Learned estimates of DFT results.

When trigonal BiV2Se4 in P3m1, no. 156 is calculated with ML-r2SCAN+rVV10, the mean linear CTE at 300 K is 12.7 ppm/°C.
When Ir2P on ZnTe(110) is calculated with ML-r2SCAN with HSE06 band edges (remark: this method failed a lab check), the electron Schottky barrier is 1.15 eV.
When the PbFCl-type LaSF (101)/SiO2 (100) [P41212] interface, fit 2 is calculated with ML-r2SCAN+rVV10 (remark: this method failed a lab check), the separation work is 2.14 J m-2.
We ran ML-r2SCAN+rVV10 on the (11-20) face of rhombohedral Cr3Se8 in R-3, no. 148 and found that its work function φ is 5.39 eV.
We ran ML-r2SCAN with HSE06 band edges on the ScNi/InAlAs2 (001) contact (remark: this method failed a lab check) and found that its electron Schottky barrier is 0.25 eV.
We ran ML-r2SCAN+rVV10 on the (10-10) face of hexagonal CsIn2Bi2 in P-6m2, no. 187 and found that its work function φ is 3.12 eV.
When triclinic C6H2ClAg2N9 in P1, no. 1 is calculated with ML-r2SCAN+rVV10, the electron effective mass is 4.7 m_0.
We ran ML-r2SCAN on a LuSn gate on a-HfSiO4 (remark: a learned potential made the glass) and found that its work of adhesion Wad for rigid separation is 1.79 J m-2.